Sr5Co2Ag (I4/mcm) | ML-DFT-r2SCAN | free-carrier plasma frequency: 1.65 eV
amorphous Si91Ti9 oxynitride with 7% N | ML-DFT-r2SCAN (remark: a learned potential made the glass) | low-frequency dielectric constant: 4.60
CaCo2F6 (P-31m) | ML-r²SCAN+U (remark: without LO-TO splitting) | ω_max(Γ): 457 cm^-1
BaLa2O4 (Cmcm), (131) surface | ML-DFT-r2SCAN | ionisation energy: 4.00 eV